ML-DFT-r2SCAN predicts that Sc2B3As2Ir2Pt2 (P-6m2, hexagonal) (remark: without LO-TO splitting) has a maximum zone-center phonon frequency (no LO-TO splitting) of 698 cm^-1.
ML-r²SCAN and r²SCAN+rVV10 predicts that Mg2GaSiAgSe5 (I-42m) has a static εr of 8.7.
ML-DFT-HSE06 gives K2US4 (I4/mmm, tetragonal) a predicted band gap Eg of 1.31 eV.
an ML model of the study of a defect (r²SCAN, against HSE06's band edges) predicts that the H interstitial in Bi14Mo5O36 (C2, monoclinic) (remark: further charges may be stable) has a formation energy of the defect with the Fermi level at mid-gap, under growth conditions that favour it of 0.15 eV.
ML-r²SCAN+U gives NaNiAgGeF8 (P-1, triclinic) a hole mass of 13.0 m_0.
ML-DFT-r2SCAN gives InGa3Co4B4 (R3m, rhombohedral) a Drude plasma energy ħΩ_p of 3.18 eV.
ML-DFT-r2SCAN predicts that In3Mn in contact with ZrO2 (remark: a learned potential made the glass) has an unrelaxed interfacial separation energy per unit area of 0.50 J m-2.
ML-DFT-r2SCAN gives As in hcp Co at 600 K a segregation free energy at grain boundaries (ΔF_seg) of -0.50 eV.
ML-DFT-r2SCAN gives a neutral Pd vacancy in TaPd4Pt (C2/m) (Pd-rich) an energy of formation of 1.53 eV.
ML-DFT-r2SCAN predicts that AcSc15Bi12P4O48 (P1, triclinic) has a static εr of 25.1.
ML-r²SCAN+rVV10 predicts that Sn8GeTe7 (Fm-3m, cubic) has a shear modulus of elasticity of 30.2 GPa.
ML-r²SCAN+rVV10 predicts that Fm-3m NaCl(110) on P63/mmc MoSe2(0001) (remark: this method failed a lab check) has a work of separation of 0.23 J m-2.
ML-DFT-r2SCAN predicts that Ta2Mn4Tc4Ag18W (P4/mmm, tetragonal) has a shear modulus of elasticity of 43.3 GPa.
ML-DFT-r2SCAN predicts that TlV on amorphous ZrO2 (remark: a learned potential made the glass; this method failed a lab check) has a gate electrode EWF of 4.01 eV.
ML-DFT-HSE06 predicts that a (001) slab of Ba2Bi2O2S3 (C2/m, monoclinic) (from the bulk band edges) has an IP of 5.16 eV.
ML-DFT-HSE06 gives LiTl2MnF6 (I4/mmm) a predicted band gap Eg of 3.24 eV.